ML estimates for real and hypothetical materials.

Calculations on P63/m Nb3Te4(10-10) on C2/c Y2SiO5(10-1) with ML-r²SCAN+rVV10 with HSE06 band edges (remark: this method failed a lab check) yield an electron barrier of 1.98 eV.